Approximate values: calculated results with some random noise added.

With approximate DFT-r2SCAN, the free energy of grain boundary segregation for Sb-doped Ni at 600 K is -0.8 eV.
Property: valence band offset of the bottom layer with respect to the top layer; system: MoTe2 on GaS (remark: this method failed a lab check: barrier for holes); approximate r2SCAN+rVV10 with HSE06 band edges value: about -1.59 eV.
In the approximate DFT-HSE06 description of the N–Y complex (N(O)–Y(Zr)) in ZrSiO4 (#141), the binding energy of the complex for neutral defects (positive = bound) is 1.6 eV.
Approximate DFT-r2SCAN puts the solute energy relative to the main interface site (Ge site, second atomic layer on the Ge side) for a substitutional Pb impurity (Ge or Si site) at the Ge-on-Si(110) interface (2D concentration of 1.59×10¹⁴ atoms per cm²) at -0.04 eV.
This section concerns F-43m GaP(110) on Fddd SrN6(001), whose valence band offset of the film with respect to the substrate in approximate r2SCAN+rVV10 with HSE06 band edges is about 2.64 eV.
Our approximate DFT-HSE06 estimate of the binding energy of the complex for neutral defects (positive = bound) for Mg on Al's site next to Mg on Al's site in alpha-Al2O3 (R-3c) is about 0.5 eV.
Approximate DFT-HSE06 valence band offset of Si0.5Ge0.5 with respect to Si for the Si0.5Ge0.5-on-Si(110) heterojunction (remark: the alloy is an ordered stand-in): 0.45 eV.
